# Machine-learning estimates for real and hypothetical materials

Al₃Si on an a-ZrO₂ substrate | ML-DFT-r2SCAN (remark: a learned potential made the glass; this method failed a lab check) | Φ_m,eff 3.67 eV
PtY₄ (C2/m, #12) | ML-DFT-r2SCAN | B_0 50.2 GPa
ZrGe2O6 (Pbcn), (010) surface | ML-r2SCAN+U | VBM depth below vacuum 7.95 eV
CsRbMgI4 (P21/c) | ML-r2SCAN+rVV10 | hole effective mass m_h* 2.24 mₑ
Mg₃Ga₂Se₆ (R3, #146) | ML-r2SCAN+rVV10 | B_0 38.5 GPa
Ba(110)/MoO₃(100) | ML-r2SCAN+rVV10 (remark: this method failed a lab check) | ideal work of separation (W_sep) 3.09 J/m^2
InP/Zn₀.₂₅Mg₀.₇₅Se₀.₇₅Te₀.₂₅ heterojunction, pseudomorphic on GaSb(001) | ML-HSE06 with spin–orbit coupling (remark: this method failed a lab check) | band offset CBM(Zn₀.₂₅Mg₀.₇₅Se₀.₇₅Te₀.₂₅) − CBM(InP) 0.81 eV
Zr₄₂Si₈Sn₁₄Mo₃ (P2₁2₁2₁, #19) | ML-DFT-r2SCAN | intraband plasma frequency 1.63 eV
Co₉ReB₃Mo₂P₃ (Cmcm, #63), (011) face | an ML model of the study of adsorption in HSE06+D4 (starting from r2SCAN's structures) | adsorption energy ΔE_H calculated with HSE06+D4 -1.01 eV
Gd5Ru2O12 (C2/m) | ML-r2SCAN and HSE06 | ion-clamped dielectric constant 5.10
AgNbO₃/PbHf₀.₅Ti₀.₅O₃ heterojunction, pseudomorphic on LaScO₃(001) | an ML model of a dielectric-dependent hybrid with spin–orbit coupling (remark: this method failed a lab check) | band offset VBM(AgNbO₃) − VBM(PbHf₀.₅Ti₀.₅O₃) -0.10 eV
amorphous Fe56P18Zr23B3 | ML-DFT-r2SCAN (remark: a learned potential made the glass) | gravimetric density 6.82 g/cm³
cubic SnTe(100)/monoclinic Bi₂O₃(010) interface | ML-r2SCAN+rVV10 with HSE06 band edges | band offset VBM(SnTe) − VBM(Bi₂O₃) 2.59 eV
Mn2P18PbBr9 (P212121) | ML-DFT-HSE06 | predicted energy gap 2.72 eV
Nb₃MnP₄ (Pmm2, #25), (122) face | ML-r2SCAN+rVV10 | vacuum work function 4.48 eV
amorphous Mg50Si29Sc21 oxynitride with 50% N | ML-DFT-r2SCAN (remark: a learned potential made the glass) | static relative permittivity ε_r 12.5
TaSe₂/1L-ZrS₃ junction | ML-r2SCAN+rVV10 with HSE06 band edges (remark: this method failed a lab check) | Schottky barrier height for electrons 0.93 eV
HfMoB₂ (Amm2, #38) | ML-DFT-r2SCAN | intraband plasma frequency 3.04 eV
Cd₀.₅Mg₀.₅Se₀.₇₅Te₀.₂₅/InP heterojunction, pseudomorphic on InP(001) | ML-HSE06 with spin–orbit coupling (remark: this method failed a lab check) | band offset VBM(Cd₀.₅Mg₀.₅Se₀.₇₅Te₀.₂₅) − VBM(InP) -0.23 eV
NbIn₃₁P₃₂ (P4̄3m, #215), at a temperature of 300 K | ML-DFT-r2SCAN | isotopically pure κ_ph 26.9 W m-1 K-1
Ca₃Y₂ThMg₁₂MoO₉ (R3̄m, #166) | ML-DFT-r2SCAN | shear modulus G 49 GPa
Ti2AlO (P63/mmc), (0001) surface | ML-DFT-r2SCAN | DFT-r2SCAN adsorption energy of atomic hydrogen -1.32 eV
K₃Rb₃La₄Ce₂S₁₂ (C2/m, #12) | ML-r2SCAN+rVV10 | predicted energy gap 0.82 eV
Al0.25Ga0.75As0.25P0.75/AlAs on GaAs(001) | ML-HSE06 with spin–orbit coupling (remark: this method failed a lab check) | band offset VBM(Al₀.₂₅Ga₀.₇₅As₀.₂₅P₀.₇₅) − VBM(AlAs) 0.22 eV